Machine-learning estimates, not calculations

- film of RuB2(110) (Pmmn) on PtSn(10-10) (P63/mmc): ML-estimated r²SCAN+rVV10 interface separation energy 2.2 J/m2
- film of ZnSnP2(100) (I-42d) on GaAs(100) (F-43m): ML-estimated r²SCAN+rVV10 interface separation energy 1.7 J/m2
- Ba(110)/ReB2(10−10): ML-estimated r²SCAN+rVV10 (remark: this method has passed no lab check, and failed one on pairs that react) work of interfacial separation per unit area 2.5 J/m2
- film of Pt3Ge2(101) (Pnma) on Si3N4(10-10) (P63/m): ML-estimated r²SCAN+rVV10 (remark: this method failed a lab check: work of separation) interface separation energy 1.7 J/m2
- film of Na2HgO2(001) (I4/mmm) on SrZnO2(001) (Pnma): ML-estimated r²SCAN+rVV10 interface separation energy 0.6 J/m2
- I41/amd Sn(101) on P63/mmc Ti2AlN(0001): ML-estimated r²SCAN+rVV10 interface separation energy 3.3 J/m2
- film of FePd(101) (P4/mmm) on MnPt(101) (P4/mmm): ML-estimated r²SCAN+rVV10 interface separation energy 3.7 J/m2
- film of Cu3Ge(001) (Pmmn) on CrB4(101) (Pnnm): ML-estimated r²SCAN+rVV10 interface separation energy 2.5 J/m2